Machine-learning estimates, not calculations

Q: What does ML-estimated r2SCAN give for As interstitial carrying total charge +5 in CaF2 [Fm-3m] (fluorite-type)?
A: The kinetic barrier to long-range diffusion is 2.62 eV.

Task: estimate the estimated HSE06 result for the Ce_O substitutional defect paired with Te substituting for O at nearest-neighbour distance in fluorite CeO2.
Answer: binding energy of the +7 complex 0.51 eV

Q: What does ML-predicted r2SCAN give for the +2 state of Se(N) diffusing via V(N) in BN (hexagonal)?
A: The rate-limiting migration barrier is 5.74 eV.

Q: What does ML-predicted HSE06 give for the I_O-Si_O pair in monoclinic HfO2?
A: The binding energy of the complex formed via I_O(+1) + Si_O(+6) → I_O–Si_O(+7) is -0.16 eV.

Task: estimate the ML-estimated HSE06 result for the W-on-Ge substitution as a nearest neighbour of one Fe atom in an interstitial position in quartz-type GeO2 (remark: shallow levels aren't counted).
Answer: +1/0 ionization level above the VBM 3.84 eV

Task: estimate the estimated r2SCAN result for Ga migration by the interstitial mechanism in ZrSiO4 [I41/amd] (zircon-type, charge +3).
Answer: migration energy 0.3 eV

Q: What does ML-estimated HSE06 give for the Na_Zn-O_i pair in zinc-blende ZnSe (remark: shallow levels aren't counted)?
A: The transition level above valence band (0/-1) is 0.53 eV.

Q: What does estimated HSE06 give for a nearest-neighbor pair of an O_i interstitial and substitutional Fe on the Al sublattice in wurtzite AlN?
A: The charge-conserving binding energy for Fe_Al(0) + O_i(+1) → Fe_Al–O_i(+1) is 0.51 eV.

Q: What does ML-HSE06 give for a vacancy of Ge next to interstitial N in diamond-cubic Ge (remark: shallow levels aren't counted)?
A: The thermodynamic charge transition level (0/-1) from the valence band is 0.19 eV.

Task: estimate the ML-HSE06 result for the In_Sn-Mn_i complex in rutile SnO2 (remark: shallow levels aren't counted).
Answer: energy of the +1/0 transition above the valence band top 2.64 eV

Q: What does ML-estimated HSE06 give for the As_Si-Li_i pair in alpha-quartz SiO2 [P3221] (remark: shallow levels aren't counted)?
A: The +2/+1 thermodynamic level (from VBM) is 2.83 eV.

Task: estimate the ML-HSE06 result for Re on Si's site next to a vacancy of Si in orthorhombic Si2N2O.
Answer: energy gain upon Re_Si(0) + v_Si(-3) → Re_Si–v_Si(-3) 2.28 eV

Q: What does ML-predicted HSE06 give for an extra, interstitial Li atom paired with a Sc interstitial in cubic Sc2O3 [Ia-3] (remark: shallow levels aren't counted)?
A: The location of ε(+2/+1) above the valence band edge is 4.93 eV.

Q: What does estimated r2SCAN give for interstitially diffusing In [+3] in ZnO [P63mc] (wurtzite)?
A: The migration barrier is 1.16 eV.

Q: What does ML-predicted HSE06 give for a fluorine interstitial next to a manganese interstitial in monoclinic ZrO2 [P21/c] (remark: shallow levels aren't counted)?
A: The +4/+3 level, VBM-referenced is 0.58 eV.

Task: estimate the ML-predicted HSE06 result for Ga on P's site next to interstitial vanadium (V, which isn't a vacancy) in zinc-blende InP [F-43m] (remark: shallow levels aren't counted).
Answer: (0/-) acceptor level above the valence band 1.26 eV

Q: What does ML-estimated HSE06 give for one Cl atom in place of a host O atom and Sb on the Al sublattice on neighbouring sites in rhombohedral LaAlO3 (remark: shallow levels aren't counted)?
A: The thermodynamic charge transition level (+3/+1) from the valence band is 3.57 eV.

Task: estimate the ML-HSE06 result for magnesium at a gallium site beside beryllium in place of one gallium atom in CuAu-I ordered InGaAs2 (an ordered alloy) (remark: shallow levels aren't counted).
Answer: ε(0/-2) − E_V 0.13 eV

Task: estimate the ML-estimated HSE06 result for Be in place of one La atom beside an Al_La substitution in hexagonal La2O3.
Answer: reaction energy gain for Al_La(0) + Be_La(-1) → Al_La–Be_La(-1) 0.26 eV

Task: estimate the surrogate HSE06 result for Hf on Ga's site next to Mn on Ga's site in beta-Ga2O3 [C2/m].
Answer: binding energy when E_F lies at the conduction band's bottom 0.51 eV

Task: estimate the surrogate HSE06 result for interstitial H next to interstitial Na in diamond.
Answer: association energy for H_i(-1) + Na_i(+1) → H_i–Na_i(0) 2.14 eV

Task: estimate the ML-HSE06 result for a vacancy on the Si site beside substitutional In on the Si sublattice in 4H-SiC.
Answer: binding energy (positive if they attract) (between neutral defects) 0.83 eV

Q: What does ML-estimated HSE06 give for the nearest-neighbour pair of the Br_Se substitutional defect and an interstitial K atom in 2H-WSe2 [P63/mmc]?
A: The binding energy (positive if they attract) (between neutral defects) is -0.4 eV.

Q: What does surrogate HSE06 give for a nearest-neighbor pair of Be at a Zr site and Ba in place of one Zr atom in HfZrO4 [Pc] (an ordered alloy) (remark: shallow levels aren't counted)?
A: The -2/-4 level relative to the VBM is 2.37 eV.

Q: What does estimated HSE06 give for the Si_Al-Cu_i pair in α-Al2O3 [R-3c]?
A: The binding energy (attraction positive) for Si_Al(+1) + Cu_i(+1) → Si_Al–Cu_i(+2) is -0.18 eV.

Task: estimate the ML-estimated HSE06 hybrid DFT result for a pair made of Cl at a substitutional site and a vanadium interstitial defect in Si.
Answer: Eb ((Cl_Si–vanadium_i)^+ from Cl_Si^0 + vanadium_i^+, positive if bound) 1.71 eV

Q: What does ML-estimated HSE06 give for Sc on B's site next to interstitial O in zinc-blende BAs?
A: The binding energy of the 0 complex is 0.46 eV.

Task: estimate the ML-predicted HSE06 result for C on As's site next to interstitial Be in zinc-blende GaAs.
Answer: binding energy with the Fermi level at the valence band's top 1.09 eV

Task: estimate the ML-HSE06 result for a carbon atom at an interstitial site beside scandium at a titanium site in rutile TiO2.
Answer: binding energy of the +4 complex 0.3 eV

Task: estimate the ML-estimated HSE06 result for Mn on Zn's site next to interstitial F in zinc-blende ZnTe.
Answer: binding energy of the pair in charge state -1 0.18 eV

Task: estimate the surrogate HSE06 result for substitutional phosphorus on the nitrogen sublattice beside lithium substituting for silicon in β-Si3N4.
Answer: equilibrium binding energy at mid-gap 1.55 eV

Q: What does ML-estimated HSE06 give for N_int(+1) in CdTe (zinc-blende)?
A: The migration barrier is 0.97 eV.